# Neural-network predictions for possibly hypothetical materials (not calculations)

With ML-r2SCAN+rVV10, we obtain for Ge3Te2Se (space group Immm) a longitudinal sound speed of 4.25 km/s.

With ML-r2SCAN+rVV10, we obtain for Ag2ZnSiTe4 (space group I-42m) a hole mass (along c) of 0.60 m_e.

With ML-DFT-r2SCAN, we obtain for CrBi$_2$IrO$_6$ (space group P2$_1$/c) a distance to the next valence band of its spin of 0.023 eV.

With ML-r2SCAN shifted to the HSE06 gap, we obtain for Ta2Ni2AlSb (space group I-42d) a refractive index at 589 nm (across c) of 4.98.